# Output of a DFT surrogate for materials that may not exist

Sc<sub>2</sub>V<sub>3</sub>Co [R-3m, no. 166] / ML-r2SCAN / bulk over shear modulus 3.26
Mn<sub>5</sub>Sn<sub>6</sub>Al [Cmmm, no. 65] / ML-r2SCAN / bulk over shear modulus 1.56
Sr3Co6W2O18 [I4mm] / ML-r2SCAN / bulk over shear modulus 2.00
La<sub>8</sub>Mn<sub>7</sub>Tl<sub>8</sub>FeAs<sub>16</sub> [Cccm, no. 66] / ML-r2SCAN / bulk over shear modulus 1.94
Cu<sub>4</sub>Ta<sub>2</sub>O<sub>9</sub> [P-3c1, no. 165] / ML-r2SCAN+U / bulk over shear modulus 3.00
CsCd2Cl5 [Cmcm] / ML-r2SCAN+rVV10 / bulk over shear modulus 2.41
Mg<sub>3</sub>Sc<sub>4</sub>Co<sub>2</sub>B<sub>4</sub>Au<sub>2</sub> [P1, no. 1] / ML-r2SCAN / bulk over shear modulus 1.91
ordered Mg<sub>2</sub>Sn<sub>0.5</sub>Ge<sub>0.5</sub> [P-1, no. 2] / ML-r2SCAN / bulk over shear modulus 1.47